Surrogate-model predictions

Q: What does ML-estimated r2SCAN+rVV10 give for V2AlC(0001) on a MgSc2S4(110) substrate (remark: this method failed a lab check: work of separation)?
A: The work of separation W_sep is 2 J m-2.